{"compound": "PtGe2(101) [Pnnm]/AgI(100) [F-43m]", "method": "ML-r2SCAN+rVV10 with HSE06 band edges", "remark": "this method failed a lab check", "n-type Schottky barrier [eV]": 1.32}